Estimates for ideal, clean interfaces

1. yttrium diboride (10-11)/indium oxyfluoride (011) junction: ML-r²SCAN+rVV10 (remark: this method failed a lab check: work of separation) work of separation W_sep 2.6 J m-2
2. strontium tungstate (001)/Ba2HfS4(001) junction: ML-r²SCAN+rVV10 work of separation W_sep 0.51 J m-2
3. SrSn2As2(0001)/FeNi3(111) junction: ML-r²SCAN+rVV10 work of separation W_sep 1.75 J m-2
4. beryllium aluminate (101) with a rhenium(0001) overlayer: ML-r²SCAN+rVV10 (remark: this method failed a lab check: a work of adhesion's change between two substrates) work of separation W_sep 1.68 J m-2